amorphous 81Ta2O5·11Al2O3·8Nb2O5
functional: ML-r²SCAN+rVV10
remark: a learned potential made the glass
modulus of elasticity: 90 GPa

amorphous 62.4HfO2·17.6Al2O3·20TeO2
functional: ML-r²SCAN+rVV10
remark: a learned potential made the glass
modulus of elasticity: 123 GPa

a-Hf25C25H50 (ρ = 2.402 g/cm³)
functional: ML-r²SCAN+rVV10
remark: a learned potential made the glass
modulus of elasticity: 215 GPa

a-Ge13Si29Se58
functional: ML-r²SCAN+rVV10
remark: a learned potential made the glass
modulus of elasticity: 19.5 GPa

amorphous 31.6Y2O3·42.1HfO2·26.3TiO2
functional: ML-r²SCAN+rVV10
remark: a learned potential made the glass
modulus of elasticity: 127 GPa

a-C93H7 (at.%, ρ = 2.310 g/cm³)
functional: ML-r²SCAN+rVV10
remark: a learned potential made the glass
modulus of elasticity: 293 GPa

amorphous In60Zn23Mg17 oxide
functional: ML-r²SCAN+rVV10
remark: a learned potential made the glass
modulus of elasticity: 108 GPa

amorphous La85N6H9 at 2.334 g/cm³
functional: ML-r²SCAN+rVV10
remark: a learned potential made the glass
modulus of elasticity: 39.9 GPa

amorphous 39.9In2O3·22.4SnO2·19.6WO3·18.2ZnO
functional: ML-r²SCAN+rVV10
remark: a learned potential made the glass
modulus of elasticity: 99 GPa

amorphous 80SiO2·8.1P2O5·11.9ZrO2
functional: ML-r²SCAN+rVV10
remark: a learned potential made the glass
modulus of elasticity: 63 GPa

a-Y0.59Zr0.41O1.198N0.338
functional: ML-r²SCAN+rVV10
remark: a learned potential made the glass
modulus of elasticity: 121 GPa

amorphous Hf63Ta35Ba2 oxide
functional: ML-r²SCAN+rVV10
remark: a learned potential made the glass
modulus of elasticity: 127 GPa

amorphous Si46Zn43Mg7Ga4 oxide
functional: ML-r²SCAN+rVV10
remark: a learned potential made the glass
modulus of elasticity: 78 GPa

amorphous 98Al2O3·2Li2O
functional: ML-r²SCAN+rVV10
remark: a learned potential made the glass
modulus of elasticity: 162 GPa

a-Si0.72Al0.28O1.544N0.211
functional: ML-r²SCAN+rVV10
remark: a learned potential made the glass
modulus of elasticity: 97 GPa

a-Ge18Se46S36
functional: ML-r²SCAN+rVV10
remark: a learned potential made the glass
modulus of elasticity: 11.7 GPa

amorphous Ti66Ge34 oxide
functional: ML-r²SCAN+rVV10
remark: a learned potential made the glass
modulus of elasticity: 92 GPa

amorphous 78Al2O3·16.5HfO2·5.5Y2O3
functional: ML-r²SCAN+rVV10
remark: a learned potential made the glass
modulus of elasticity: 155 GPa

a-Ge15P18Te49Se18
functional: ML-r²SCAN+rVV10
remark: a learned potential made the glass
modulus of elasticity: 19.1 GPa

a-Si0.83Y0.17O0.766N0.766
functional: ML-r²SCAN+rVV10
remark: a learned potential made the glass
modulus of elasticity: 146 GPa

amorphous Ga85Fe8B7 alloy (ρ = 3.057 g/cm³)
functional: ML-r²SCAN+rVV10
remark: a learned potential made the glass
modulus of elasticity: 149 GPa

amorphous Ge37Hf31Se32
functional: ML-r²SCAN+rVV10
remark: a learned potential made the glass
modulus of elasticity: 70 GPa

amorphous 46.6Ga2O3·27.1GeO2·22.6HfO2·3.8Al2O3
functional: ML-r²SCAN+rVV10
remark: a learned potential made the glass
modulus of elasticity: 113 GPa

amorphous As29S39Se32
functional: ML-r²SCAN+rVV10
remark: a learned potential made the glass
modulus of elasticity: 13.1 GPa